Approximate values from a learned model for real and hypothetical materials (not simulated directly).

## BaCa₃Ti₄O₁₂ (space group #107)
ML-r²SCAN results
mh: 1.74 mₑ

## Tl₃Sr₂PaS₆ (space group #12)
ML-r²SCAN+U results
mh: 0.78 mₑ

## Pu3Tl10Ru2Br20Cl10 (space group C2/m)
ML-r²SCAN+rVV10 results
mh: 3.7 mₑ

## Sr3CoTa2O9 (space group P-3m1)
ML-r²SCAN results
mh: 5.8 mₑ

## La₃Gd₆Th₃Mg₃O₂₂ (space group #157)
ML-r²SCAN results
mh: 6.7 mₑ

## CaGa₂Cl₈ (space group #12)
ML-r²SCAN+rVV10 results
mh: 5.5 mₑ

## C₂₀H₁₅OPV₂ (space group #2)
ML-r²SCAN+rVV10 results
mh: 18.6 mₑ

## strontium disulfide (space group #205)
ML-r²SCAN results
mh: 1.70 mₑ